Estimates for ideal, clean interfaces

estimated r2SCAN+rVV10 predicts that P6/mmm YSi2(10-10) on Fm-3m YP(100) has a work of separation W_sep of 1.03 J/m^2.
estimated r2SCAN+rVV10 gives a PtSn(10-10) (P63/mmc)/Sb2Te2Se(0001) (R-3m) stack (remark: this method failed a lab check: work of separation) a work of separation W_sep of 0.43 J/m^2.
estimated r2SCAN+rVV10 predicts that a LaNi2(100) (Fd-3m)/Ba2ZnSb2(010) (Ibam) stack (remark: this method failed a lab check: work of separation) has a work of separation W_sep of 1.43 J/m^2.
estimated r2SCAN+rVV10 predicts that Im-3m K(100) on Fm-3m Pt(100) has a work of separation W_sep of 1.99 J/m^2.